Estimated by a model fitted to DFT

Compound & Space group & Case & Functional & Remark & Ε(-2/-3) − E_V [eV] \\
\hline
monoclinic HfO2 & P21/c & complex of Cu replacing a Hf atom and Sn replacing a Hf atom & ML-predicted HSE06 & shallow levels aren't counted & 3.13 \\